Machine-learning estimates, not calculations

With ML-HSE06, we obtain for a nearest-neighbor pair of an extra, interstitial O atom and a F atom occupying an As site in zinc-blende GaAs (remark: shallow levels aren't counted) a location of ε(+2/0) above the valence band edge of 0.64 eV.
Calculations on the Cd_Zn-Y_In complex in crystalline InGaZnO4, with Ga and Zn ordered in rows with ML-estimated HSE06 (remark: shallow levels aren't counted) yield a position of the +1/0 level above the VBM of 0.23 eV.
Calculations on a complex of a B atom occupying a Sn site and a Cl atom occupying an O site in tetragonal SnO with ML-predicted HSE06 (remark: shallow levels aren't counted) yield a transition level above valence band (+1/0) of 0.09 eV.
With ML-predicted HSE06, we obtain for Si on Al's site next to interstitial Cr in wurtzite AlN (P63mc) (remark: shallow levels aren't counted) a ε(+2/+1) referenced to the valence band edge of 3.04 eV.